Estimates for ideal, clean interfaces

When the Pd(111) (Fm3̄m)/NbRh₃(100) (Pm3̄m) interface is calculated with surrogate r2SCAN+rVV10, the interfacial work of separation is 5.07 J/m2.
We ran surrogate r2SCAN+rVV10 on P213 RuSi(100) on F-43m AlP(100) and found that its interfacial work of separation is 2.68 J/m2.
When the OsP₂(010) (Pnnm)/CaZn₂P₂(101̄1) (P3̄m1) interface is calculated with surrogate r2SCAN+rVV10, the interfacial work of separation is 0.82 J/m2.
We ran surrogate r2SCAN+rVV10 on the Pd(100) (Fm3̄m)/Fe(100) (Im3̄m) interface and found that its interfacial work of separation is 4.88 J/m2.
We ran surrogate r2SCAN+rVV10 on the Cu(111) (Fm3̄m)/RbTmO₂(101̄4) (R3̄m) interface (remark: this method failed a lab check: work of separation) and found that its interfacial work of separation is 0.85 J/m2.
We ran surrogate r2SCAN+rVV10 on the Hf₂S(101̄0) (P6₃/mmc)/BaMoO₃(111) (Pm3̄m) interface and found that its interfacial work of separation is 2.14 J/m2.
When the NbBO₄(100) (I4₁/amd)/AgScO₂(0001) (R3̄m) interface is calculated with surrogate r2SCAN+rVV10, the interfacial work of separation is 0.93 J/m2.
When the Cu₃Au(110) (Pm3̄m)/IrO₂(100) (P4₂/mnm) interface is calculated with surrogate r2SCAN+rVV10, the interfacial work of separation is 2.35 J/m2.
We ran surrogate r2SCAN+rVV10 on the AlP(100) (F4̄3m)/SiS₂(010) (Ibam) interface and found that its interfacial work of separation is 0.38 J/m2.
When the Zr₃Te(110) (I4̄)/LiPb(011̄2) (R3̄m) interface is calculated with surrogate r2SCAN+rVV10, the interfacial work of separation is 2.23 J/m2.
We ran surrogate r2SCAN+rVV10 on the ZrTe(101̄0) (P6̄m2)/BaMoO₄(112) (I4₁/a) interface (remark: this method failed a lab check: work of separation) and found that its interfacial work of separation is 0.53 J/m2.
When Zr(0001) deposited on Hf-terminated SrHfO₃(010) is calculated with surrogate r2SCAN+rVV10 (remark: this method failed a lab check: a work of adhesion's change between two substrates), the interfacial work of separation is 2 J/m2.
When I4/mmm Pt2Si(101) on Pnnm PtGe2(110) is calculated with surrogate r2SCAN+rVV10, the interfacial work of separation is 1.96 J/m2.
When Nb(110) deposited on Al-terminated Ti₂AlC(0001) is calculated with surrogate r2SCAN+rVV10 (remark: this method has passed no lab check, and failed one on pairs that react), the interfacial work of separation is 3.88 J/m2.
When Ti(0001) deposited on NiGe(111) is calculated with surrogate r2SCAN+rVV10 (remark: this method has passed no lab check, and failed one on pairs that react), the interfacial work of separation is 4.2 J/m2.
We ran surrogate r2SCAN+rVV10 on P63/m Nb3Te4(10-10) on I41/amd TiO2(101) (remark: this method failed a lab check: work of separation) and found that its interfacial work of separation is 1.25 J/m2.
When the SrRuO₃(100) (Pnma)/LaCuO₃(011̄2) (R3̄c) interface is calculated with surrogate r2SCAN+rVV10, the interfacial work of separation is 2.85 J/m2.
We ran surrogate r2SCAN+rVV10 on the MnPd(110) (P4/mmm)/ZrB₁₂(111) (Fm3̄m) interface and found that its interfacial work of separation is 4.02 J/m2.
When the MoSi₂(001) (I4/mmm)/HgCdTe₂(100) (P4̄m2) [zincblende (110)] interface is calculated with surrogate r2SCAN+rVV10 (remark: this method failed a lab check: work of separation), the interfacial work of separation is 0.93 J/m2.
We ran surrogate r2SCAN+rVV10 on the CoAl₂O₄(100) (Fd3̄m)/BaCu₂O₂(001) (I4₁/amd) interface and found that its interfacial work of separation is 2.39 J/m2.
We ran surrogate r2SCAN+rVV10 on Fm-3m NiSi2(111) on P3221 CaIr2P2(0001) (remark: this method failed a lab check: work of separation) and found that its interfacial work of separation is 2.37 J/m2.
We ran surrogate r2SCAN+rVV10 on P213 PtAl(100) on P63/mmc Re(0001) and found that its interfacial work of separation is 3.81 J/m2.
We ran surrogate r2SCAN+rVV10 on the V(110) (Im3̄m)/K₂PtCl₄(100) (P4/mmm) interface (remark: this method failed a lab check: work of separation) and found that its interfacial work of separation is 1.34 J/m2.
We ran surrogate r2SCAN+rVV10 on I4/mcm Ta2Ni(110) on R-3c TeO3(0001) (remark: this method failed a lab check: work of separation) and found that its interfacial work of separation is 8.61 J/m2.
We ran surrogate r2SCAN+rVV10 on Rh(001) on TiSi(001) (FeB structure) (remark: this method has passed no lab check, and failed one on pairs that react) and found that its interfacial work of separation is 4.81 J/m2.
When the BaSnO₃(100) (Pm3̄m)/PdSe₂(001) (Pbca) interface is calculated with surrogate r2SCAN+rVV10, the interfacial work of separation is 0.68 J/m2.
When Ir(001) on BeAl2O4(101) (olivine structure) is calculated with surrogate r2SCAN+rVV10 (remark: this method failed a lab check: a work of adhesion's change between two substrates), the interfacial work of separation is 1.59 J/m2.
We ran surrogate r2SCAN+rVV10 on the Co(0001) (P6₃/mmc)/InGaO₃(0001) (P6₃/mmc) interface (remark: this method failed a lab check: work of separation) and found that its interfacial work of separation is 1.58 J/m2.
We ran surrogate r2SCAN+rVV10 on the Ti₃B₄(001) (Immm)/Nb₂GaC(101̄0) (P6₃/mmc) interface and found that its interfacial work of separation is 3.59 J/m2.
We ran surrogate r2SCAN+rVV10 on I4/mmm ZrAl3(001) on Pm-3m FeCo(110) and found that its interfacial work of separation is 3.9 J/m2.
We ran surrogate r2SCAN+rVV10 on TiAl(101) deposited on N-terminated Ta₂N(112̄1) (remark: this method has passed no lab check, and failed one on pairs that react) and found that its interfacial work of separation is 3.38 J/m2.
We ran surrogate r2SCAN+rVV10 on Rh(111) deposited on Ta₂O₅(111) (remark: this method failed a lab check: a work of adhesion's change between two substrates) and found that its interfacial work of separation is 1.34 J/m2.